Compound & Space group & Functional & Interband ε2 (1 eV) \\
\hline
AgLa$_{3}$SiTc & R3m & ML-r²SCAN & 35 \\
TiTa2Cr8Al & P3m1 & ML-r²SCAN & 47 \\
LaY7Sc2 & Immm & ML-r²SCAN & 32 \\
ErLaPt & P$\bar{6}$2m & ML-r²SCAN & 30 \\